{"compound": "monoclinic YWO4", "space_group": "Cc, No. 9", "method": "ML-r2SCAN+U", "mean linear CTE at 300 K [×10⁻⁶ K⁻¹]": 6}
{"compound": "orthorhombic Li2Mg2SiTeS4", "space_group": "Imm2, No. 44", "system": "temperature: 300", "method": "ML-r2SCAN", "direction-averaged phonon thermal conductivity of the isotopically pure crystal at 300 K from the Boltzmann transport equation with r2SCAN [W/m·K]": 7}